Surrogate-model predictions

formula  method  remark  ideal work of separation (W_sep) [J/m2]
CuAu-I-type MnPt(001)/orthorhombic perovskite SrRuO3(010)  surrogate r2SCAN+rVV10  -  4.89
CsCl-type VTc(110)/trigonal Cs2PtC2(10-10)  surrogate r2SCAN+rVV10  this method failed a lab check: work of separation  0.69
body-centered cubic Li(110)/cubic Ba3SnO(110)  surrogate r2SCAN+rVV10  -  0.68
hexagonal CuS(0001)/cubic Si(111)  surrogate r2SCAN+rVV10  this method failed a lab check: work of separation  2.46
P63/mmc NiSb(10-11) on Fm-3m ThN(100)  surrogate r2SCAN+rVV10  -  2.52
face-centered cubic Pd(111)/tetragonal Ti5Se4(110)  surrogate r2SCAN+rVV10  -  2.42
cubic PtAl(110)/trigonal SiO2(01-11)  surrogate r2SCAN+rVV10  this method failed a lab check: work of separation  1.95
hexagonal NbAu2(10-11)/monoclinic TaAs2(20-1)  surrogate r2SCAN+rVV10  -  2.48
monoclinic Sr2B2O5(001)/rhombohedral LaAlO3(01-12)  surrogate r2SCAN+rVV10  -  1.5
orthorhombic NiSi(011)/tetragonal TiAl(110)  surrogate r2SCAN+rVV10  -  3.1
cubic HfO2(110)/monoclinic Lu2WO6(101)  surrogate r2SCAN+rVV10  -  2.5
β-BeO2H2(001)/hexagonal BeO(11-20)  surrogate r2SCAN+rVV10  -  1.44